Estimates for ideal, clean interfaces

Formula, Functional, Remark, Interfacial work of separation [J/m2]
bcc Li(110) on NiAs-type RhTe(10-10), ML-r2SCAN+rVV10, -, 1.97
hexagonal WC(10-10) on tetragonal Cu2CdSiTe4(001), ML-r2SCAN+rVV10, this method failed a lab check: work of separation, 1.04
hexagonal NbAu2(10-11) on orthorhombic Nb3B4(101), ML-r2SCAN+rVV10, -, 4.2
orthorhombic CoB(210) on cubic Fe(110), ML-r2SCAN+rVV10, -, 4.86
fcc Pb(100) on orthorhombic Bi2TeO6(010), ML-r2SCAN+rVV10, this method failed a lab check: work of separation, 0.95
Cu(001)/Ga2O3(11−20) (corundum type), ML-r2SCAN+rVV10, this method failed a lab check: a work of adhesion's change between two substrates, 1.47
Fm-3m TiN(100) on P4/mmm FePd(001), ML-r2SCAN+rVV10, -, 3.76
tetragonal MoSi2(101) on hexagonal Mg(10-11), ML-r2SCAN+rVV10, -, 2.19
tetragonal MoO2(100) on cubic LaZn(110), ML-r2SCAN+rVV10, -, 2.16
Au(111)/Sr-ended cubic perovskite-type SrMoO3(001), ML-r2SCAN+rVV10, "this method has passed no lab check, and failed one on pairs that react", 1.45
CsCl-type PrHg(111) on rhombohedral RbSmO2(0001), ML-r2SCAN+rVV10, this method failed a lab check: work of separation, 0.36
orthorhombic Pd3S(110) on rhombohedral ZnSnF6(01-12), ML-r2SCAN+rVV10, this method failed a lab check: work of separation, 0.48
cubic ScS(100) on AlB2-type YSi2(10-11), ML-r2SCAN+rVV10, -, 0.92
Fm-3m MgO(100) on Amm2 KNbO3(100), ML-r2SCAN+rVV10, -, 0.39
β-Mn-type Mo3Al2C(100) on cubic V3Si(100), ML-r2SCAN+rVV10, -, 5.36
tetragonal Zr3Si(100) on L12 VIr3(100), ML-r2SCAN+rVV10, -, 5.17
hexagonal BeO(10-10) on tetragonal AuI(001), ML-r2SCAN+rVV10, -, 0.28
bcc Na(100) on rhombohedral ZrCl2(0001), ML-r2SCAN+rVV10, this method failed a lab check: work of separation, 0.2
trigonal ZrTe2(0001) on trigonal CaCd2Sb2(0001), ML-r2SCAN+rVV10, this method failed a lab check: work of separation, 0.43
spinel Mg2GeO4(111) on orthorhombic Ca2SnO4(010), ML-r2SCAN+rVV10, -, 2.57
cubic ScAl3(100) on orthorhombic FeAl3Si2(001), ML-r2SCAN+rVV10, -, 2.93
hexagonal Mg(10-11) on half-Heusler YNiSb(110), ML-r2SCAN+rVV10, this method failed a lab check: work of separation, 1.5
monoclinic TaSb2(001) on cubic ZnS(110), ML-r2SCAN+rVV10, this method failed a lab check: work of separation, 1.61
Fd-3m ZnAl2S4(100) on Fm-3m KCl(100), ML-r2SCAN+rVV10, -, 0.21